Estimates for ideal, clean interfaces

Q: What does ML-r2SCAN+rVV10 give for F-43m NiMnSb(110) on P3121 GaAsO4(01-12) (remark: this method failed a lab check: work of separation)?
A: The work of separation per unit area is 1.36 J m⁻².

Q: What does ML-r2SCAN+rVV10 give for Pm3̄m HfIr₃(110) on Fm3̄m NiSi₂(110)?
A: The work of separation per unit area is 4.97 J m⁻².

Q: What does ML-r2SCAN+rVV10 give for Fm3̄m Au(110) on P3̄m1 Ag₂F(101̄0)?
A: The work of separation per unit area is 1.66 J m⁻².

Task: estimate the ML-r2SCAN+rVV10 result for Pm3̄m ScRh₃(100) on Fd3̄m MgCu₂(110).
Answer: work of separation per unit area 3.98 J m⁻²

Q: What does ML-r2SCAN+rVV10 give for P4/nmm SnO(001) on Pm3̄m TlBr(110)?
A: The work of separation per unit area is 0.34 J m⁻².

Task: estimate the ML-r2SCAN+rVV10 result for Fd3̄m LaPt₂(110) on P6₃/mmc V₂AlC(0001).
Answer: work of separation per unit area 3.8 J m⁻²

Q: What does ML-r2SCAN+rVV10 give for R-3m Y2C(0001) on Pmn21 Cu2CdSiS4(010) (remark: this method failed a lab check: work of separation)?
A: The work of separation per unit area is 1.94 J m⁻².

Task: estimate the ML-r2SCAN+rVV10 result for Pnma K₂SO₄(001) on I4₁/amd ThCl₄(100).
Answer: work of separation per unit area 0.17 J m⁻²

Task: estimate the ML-r2SCAN+rVV10 result for Cmcm NiB(010) on P6₃/mmc Ti₂GaC(0001).
Answer: work of separation per unit area 4.67 J m⁻²

Task: estimate the ML-r2SCAN+rVV10 result for the Pb(111)/TaB(111) interface (remark: this method has passed no lab check, and failed one on pairs that react).
Answer: interface separation energy 1.92 J m⁻²

Q: What does ML-r2SCAN+rVV10 give for P6₃/mmc NiAs(101̄1) on I4̄2d CuBSe₂(110) (remark: this method failed a lab check: work of separation)?
A: The work of separation per unit area is 0.82 J m⁻².

Q: What does ML-r2SCAN+rVV10 give for Pm-3m ScRh3(100) on F-43m ZrCoBi(100) (remark: this method failed a lab check: work of separation)?
A: The work of separation per unit area is 3.72 J m⁻².